These calculated values have been blurred a little, so none is exact

{"formula": "SiGe, ordered as zinc blende (the real alloy is random)", "case": "substitutional phosphorus on the silicon sublattice beside phosphorus on the silicon site", "xc": "approximate HSE06", "remark": "P_Si–P_Si(0) can rearrange into a lower defect; P_Si–P_Si can rearrange into a lower defect; at or just beyond a band edge in HSE06", "position of the +1/0 level above the VBM [eV]": 1.02}
{"formula": "zinc-blende GaAs", "sg": "F-43m", "case": "nearest-neighbor pair of a Sn_Ga substitution and substitutional S on the As sublattice", "xc": "approximate HSE06", "complex binding energy for total charge 0 [eV]": 0.41}
{"formula": "β-Ga2O3", "sg": "C2/m", "case": "substitutional Zn on the Ga sublattice beside C substituting for O", "xc": "approximate HSE06", "remark": "the host may rearrange around C_O–Zn_Ga(+5); C_O–Zn_Ga(+5) may not be converged", "transition level for +5/+3 relative to the VBM [eV]": 2.07}
{"formula": "monoclinic HfO2", "sg": "P21/c", "case": "W occupying one Hf site as a nearest neighbour of the Sc_Hf substitutional defect", "xc": "approximate HSE06", "binding energy, neutral complex from neutral partners [eV]": 3.42}
{"formula": "wurtzite AlN", "sg": "P63mc", "case": "1NN complex of a vacancy on the N sublattice with an interstitial H atom", "xc": "approximate HSE06", "remark": "the atom fills the vacancy", "+2/0 level relative to the VBM [eV]": 3.01}
{"formula": "beta-Si3N4", "sg": "P63/m", "case": "B occupying one Si site as a nearest neighbour of the Hf_Si substitutional defect", "xc": "approximate HSE06", "transition level below conduction band (0/-1) [eV]": 4.92}
{"formula": "C", "sg": "Fd-3m", "case": "germanium substituting for carbon next to nitrogen in place of one carbon atom", "xc": "approximate HSE06", "binding energy (Fermi level at the valence band's top) [eV]": 0.82}
{"formula": "zinc-blende GaSb", "case": "nearest-neighbor pair of a Sb vacancy and Be at a Ga site", "xc": "approximate HSE06", "remark": "the host may rearrange around Be_Ga–v_Sb(-2); v_Sb(-1) can rearrange into a lower defect; v_Sb can rearrange into a lower defect", "fixed-charge binding energy for Be_Ga(-1) + v_Sb(-1) → Be_Ga–v_Sb(-2) [eV]": 0.13}
{"formula": "c-In2O3", "case": "first-neighbour pair formed by C on the O sublattice and Ga at a site normally held by In", "xc": "approximate HSE06", "binding energy (positive if they attract) (C_O(+2) + Ga_In(0) → C_O–Ga_In(+2)) [eV]": 1.12}
{"formula": "antiferrodistortive SrTiO3", "case": "H atom at an interstitial site beside a H atom at an interstitial site", "xc": "approximate HSE06", "remark": "sensitive to the host's soft mode; the perfect host can distort, which the reference lacks; at or just beyond a band edge in HSE06", "E(+2/0) − E_VBM [eV]": 3.77}
{"formula": "2H-WS2", "case": "Cl on S's site next to a vacancy of W", "xc": "approximate HSE06", "binding energy (positive if they attract) (Cl_S(+1) + v_W(-1) → Cl_S–v_W(0)) [eV]": 1.61}
{"formula": "4H-SiC", "case": "single P atom replacing C immediately neighbouring Cl substituting for C", "xc": "approximate HSE06", "ε(0/-1) above the valence band maximum [eV]": 3.69}